Predictions of a model fitted to DFT (not simulated directly)

Calculations on amorphous hafnium lanthanum zirconium silicon oxide (Hf0.49La0.33Zr0.11Si0.07O1.835) with ML-r²SCAN+rVV10 (remark: a learned potential made the glass) yield an energy of formation of -3.72 eV per atom.

Calculations on amorphous Fe-Ni-W-B (24 at.% Ni, 9 at.% W and 7 at.% B, balance Fe) with ML-DFT (r2SCAN) (remark: a learned potential made the glass) yield an energy of formation of 0.13 eV per atom.

With ML-r²SCAN+rVV10, we obtain for non-crystalline zirconium yttrium aluminum oxynitride (Zr0.63Y0.25Al0.12O1.044N0.514) (remark: a learned potential made the glass) an energy of formation of -2.96 eV per atom.

Calculations on amorphous zirconium yttrium hafnium oxide (Zr0.59Y0.29Hf0.12O1.855) with ML-r²SCAN+rVV10 (remark: a learned potential made the glass) yield an energy of formation of -3.74 eV per atom.